# ML estimates (not first-principles results)

crystal; space group; functional; distance to the next conduction band of its spin [eV]
MoMn3MgO8; Cm; ML-r2SCAN+U; 0.22
Mn3V3SbAsO12; Cmc21; ML-r2SCAN+U; 0.01
K2Ru(OH)6; P-3; ML-r2SCAN+rVV10; 0.04
Ca5TiZnIrO10; P-1; ML-DFT (r2SCAN); 0.93
Y4CeLaK6Te6Se6; R-3; ML-r2SCAN+rVV10; 0.00
CrLiRbF6; P312; ML-DFT (r2SCAN); 3.03
CeSe2Br12; C2/m; ML-r2SCAN+rVV10; 0.01
CaCu(SeO4)2; P-3; ML-r2SCAN+U; 2.84